Estimates for ideal, clean interfaces

formula & functional & remark & work of interfacial separation [J/m2] \\
\hline
Pm-3m TmTl(100) on Pbcn BiVO4(010) & estimated r2SCAN+rVV10 & this method failed a lab check: work of separation & 3.3 \\
I4/mcm Mo2B(001) on P-421m BaTe3(001) & estimated r2SCAN+rVV10 & this method failed a lab check: work of separation & 2.9 \\
AlTi$_4$N$_3$(0001)/ThGe(100) interface & estimated r2SCAN+rVV10 & - & 3.1 \\
MnPt(101)/In$_6$S$_7$(001) interface & estimated r2SCAN+rVV10 & this method failed a lab check: work of separation & 1.5 \\
Cu$_2$CdSnS$_4$(001)/Cu$_3$TaSe$_4$(110) interface & estimated r2SCAN+rVV10 & - & 0.5 \\
Ibam SiS2(100) on Pnma GdScO3(110) & estimated r2SCAN+rVV10 & - & 0.4 \\
Ag(111)/YCrO$_3$(001) interface & estimated r2SCAN+rVV10 & this method failed a lab check: work of separation & 1 \\
TaB$_2$(10$\bar{1}$1)/Hf(10$\bar{1}$1) interface & estimated r2SCAN+rVV10 & - & 4.4 \\